Estimates, from a fitted model

# ML-estimated Debye temperature [K]; ML-estimated thermal conductivity [W/m·K]; ML-estimated formation enthalpy [eV/atom]; ML-estimated bulk modulus [GPa]
Co₀.₂₃₃₆Fe₂.₆₈₆₄Ge₁.₀₂Te₂: 220, 3.22, -0.17, 46.5
Al2Ir: 413, 51, -0.8, 178
SmAs₁₂Ru₄: 352, 3.18, -0.48, 133
Cu₆Ge₃Te₃S₈: 274, 1.55, -0.34, 64
Ba3NiON2: 220, 1.27, -1.3, 55
Er₅AgSi₃: 281, 4.40, -0.75, 80
SnSrLi₂: 281, 1.78, -0.53, 31.5
SnCuKTe₃: 156, 0.67, -0.48, 23.4